{"formula": "NdRu4As12", "sg": "Im-3", "xc": "ML-DFT-r2SCAN", "transverse speed of sound [km/s]": 3.25}
{"formula": "Mg3Al3Au", "sg": "Cmmm", "xc": "ML-DFT-r2SCAN", "transverse speed of sound [km/s]": 2.55}
{"formula": "SrPd2Al5", "sg": "P321", "xc": "ML-DFT-r2SCAN", "transverse speed of sound [km/s]": 3.08}
{"formula": "YZrNi2Si2", "sg": "P63/mmc", "xc": "ML-DFT-r2SCAN", "transverse speed of sound [km/s]": 3.60}
{"formula": "Mg3ZnGa3", "sg": "C2/m", "xc": "ML-DFT-r2SCAN", "transverse speed of sound [km/s]": 2.37}
{"formula": "Nb7(PO4)6", "sg": "P-1", "xc": "ML-r2SCAN+U", "transverse speed of sound [km/s]": 3.28}
{"formula": "Th4Zn4PdPt3", "sg": "P-62m", "xc": "ML-DFT-r2SCAN", "transverse speed of sound [km/s]": 1.73}
{"formula": "Nb2InB", "sg": "P63/mmc", "xc": "ML-DFT-r2SCAN", "transverse speed of sound [km/s]": 3.51}
{"formula": "CaLaRh5As2", "sg": "P4/mmm", "xc": "ML-DFT-r2SCAN", "transverse speed of sound [km/s]": 2.55}
{"formula": "Mn11P5", "sg": "Pm-3m", "xc": "ML-DFT-r2SCAN", "transverse speed of sound [km/s]": 3.59}
{"formula": "ScNi3Pd9", "sg": "R32", "xc": "ML-DFT-r2SCAN", "transverse speed of sound [km/s]": 2.29}
{"formula": "La3PtIn", "sg": "C2/m", "xc": "ML-DFT-r2SCAN", "transverse speed of sound [km/s]": 1.40}
{"formula": "CH6Cl6O5", "sg": "P-1", "xc": "ML-r2SCAN+rVV10", "transverse speed of sound [km/s]": 1.62}
{"formula": "Y6PtS5", "sg": "C2/m", "xc": "ML-r2SCAN+rVV10", "transverse speed of sound [km/s]": 3.08}
{"formula": "Rb2MnTeO6", "sg": "P-3m1", "xc": "ML-r2SCAN+U", "transverse speed of sound [km/s]": 2.25}
{"formula": "Nb3MoZr2", "sg": "P4/mmm", "xc": "ML-DFT-r2SCAN", "transverse speed of sound [km/s]": 2.22}